ML estimates for known or invented materials:

formula; symmetry; method; energy advantage of parallel spin alignment over the best alternative arrangement [meV per magnetic atom]
CeZn2P2; #139; ML-r2SCAN; 1